{"compound": "InO3", "space_group": "P3m1, trigonal", "system": "(10-13) face", "method": "ML-DFT-r2SCAN", "surface energy γ [J m⁻²]": 0.61}
{"compound": "Ni2AlO2(BO3)", "space_group": "Pbam, orthorhombic", "method": "ML-DFT-HSE06", "high-frequency relative permittivity": 3.58}
{"compound": "Y2CrSi", "space_group": "P21/m, monoclinic", "method": "ML-r2SCAN, quasi-harmonic to first order", "αV/3 at 300 K (r2SCAN) [ppm/°C]": 10.3}
{"compound": "a-ZrO2 covered by Sc3Bi", "method": "ML-DFT-r2SCAN", "remark": "a learned potential made the glass; this method failed a lab check", "Φm,eff [eV]": 3.55}
{"compound": "cubic ZnS(111)B/BP(111)B stack", "method": "ML-r2SCAN+rVV10 with HSE06 band edges", "hole barrier from the film into the substrate [eV]": -1.67}
{"compound": "InGaAs (In content 75%)/AlGaAs (Al content 93.75%), (001) orientation, at the in-plane lattice constant of InP", "method": "ML-HSE06+SOC", "remark": "this method failed a lab check", "hole barrier from the first layer into the second layer [eV]": 0.42}
{"compound": "FeTiTe", "space_group": "F-43m", "system": "Sb on Te's site", "method": "ML-DFT-HSE06", "remark": "further charges may be stable", "(0/-) level relative to the valence band maximum [eV]": 0.10}
{"compound": "Ag(111) in contact with rutile-structured MgF2(101)", "method": "ML-r2SCAN+rVV10 with HSE06 band edges", "Ec − EF at the interface [eV]": 3.12}
{"compound": "Ti2Al2Tc2PdPt", "space_group": "F-43m, cubic", "method": "ML-DFT-r2SCAN", "remark": "without LO-TO splitting", "maximum zone-center phonon frequency (no LO-TO splitting) [cm⁻¹]": 342}
{"compound": "K2Ga2Te3", "space_group": "P-3, trigonal", "method": "ML-DFT-r2SCAN", "effective hole mass [mₑ]": 0.75}
{"compound": "amorphous Nb75W13Ta12 oxide", "method": "ML-r2SCAN+rVV10", "remark": "a learned potential made the glass", "elastic modulus (E) [GPa]": 57}
{"compound": "KHgCl2F", "space_group": "I4/mcm, tetragonal", "method": "ML-DFT-r2SCAN", "effective hole mass [mₑ]": 1.53}